Surrogate-model predictions

film of orthorhombic ScAlN2 (100) [wurtzite (11-20)] on cubic InSb (110) by ML-predicted r²SCAN+rVV10 -> work of separation 0.72 J/m²
Pnma SrNbO3(100) on Fm-3m Rh(110) by ML-predicted r²SCAN+rVV10 -> work of separation 3.08 J/m²
film of zircon-type TaBO4 (110) on hexagonal SrAgP (10-10) by ML-predicted r²SCAN+rVV10 -> work of separation 0.66 J/m²
film of hexagonal NbSi2 (10-11) on TiSi2 (021) (Cmcm) by ML-predicted r²SCAN+rVV10 -> work of separation 3.11 J/m²